Estimated by a model fitted to DFT

ML-predicted r2SCAN+rVV10 predicts that a film of CuAl2(211) (I4/mcm) on MoO2(100) (P21/c) has a work per unit area to separate the interface into two free surfaces of 1.81 J/m^2. ML-predicted r2SCAN+rVV10 predicts that a film of GaO2H(100) (Pnma) on OsAl2(001) (I4/mmm) has a work per unit area to separate the interface into two free surfaces of 1.81 J/m^2. ML-predicted r2SCAN+rVV10 gives R-3m Bi2Se3(0001) on C2/c SrGa4O7(110) a work per unit area to separate the interface into two free surfaces of 0.39 J/m^2. ML-predicted r2SCAN+rVV10 predicts that a film of CuS(0001) (P63/mmc) on AlF3(10-11) (R-3c) (remark: this method failed a lab check: work of separation) has a work per unit area to separate the interface into two free surfaces of 0.4 J/m^2. ML-predicted r2SCAN+rVV10 predicts that a film of TaN(11-20) (P-6m2) on AgTaF6(001) (P42/mcm) (remark: this method failed a lab check: work of separation) has a work per unit area to separate the interface into two free surfaces of 1.56 J/m^2. ML-predicted r2SCAN+rVV10 gives a film of Ti9Se2(010) (Pbam) on CdSe(10-10) (P63mc) (remark: this method failed a lab check: work of separation) a work per unit area to separate the interface into two free surfaces of 1.23 J/m^2. ML-predicted r2SCAN+rVV10 predicts that Im-3m V(110) on Imma NiFe2O4(100) [spinel (110)] (remark: this method failed a lab check: work of separation) has a work per unit area to separate the interface into two free surfaces of 3.56 J/m^2. ML-predicted r2SCAN+rVV10 predicts that Li(110) on WO2(100) (tugarinovite structure) (remark: this method has passed no lab check, and failed one on pairs that react) has a reversible work per unit area to separate the interface into two free surfaces of 1.88 J/m^2.